Estimates, from a fitted model

Table. ML-estimated modulus of compression [gigapascals].
B$_{0.9}$C$_{0.1}$N$_{0.67}$ is 210
Te$_2$C$_7$N$_2$F$_5$ is 10
Ga0.539V2.75Ti0.25Te4 is 54
GdNi$_4$Si$_{12}$ [Im-3] is 140
La$_3$Zn$_3$Si$_2$PO$_{14}$ is 120
SnSb2Se7 is 26
Ti$_{0.908}$Nb$_{0.184}$Ta$_{0.016}$Al$_{0.892}$ is 120
NaPr$_{0.7}$Ce$_{0.3}$O$_2$ [I4$_1$/amd] is 90